Surrogate-model predictions

At the ML-predicted HSE06 hybrid DFT level, interstitial copper (Cu_{i}) diffusion in 4H-SiC (charge state 0) shows a migration barrier of 1.16 eV.